Estimated by a model fitted to DFT

Within ML-estimated r2SCAN, N migration by the vacancy mechanism in GeO2 [P42/mnm] (rutile, on O's site, paired with a vacancy of O, charge -1) is found to have a migration barrier of 3.63 eV.
Ge(i) migration in zinc-blende CdTe (q = +2) was studied in estimated r2SCAN, where its migration barrier equals 0.72 eV.